Machine-learning estimates, not calculations

Within estimated r2SCAN, P_int in the +1 charge state in SiC in P63mc (4H) is found to have a rate-limiting migration barrier of 1.61 eV.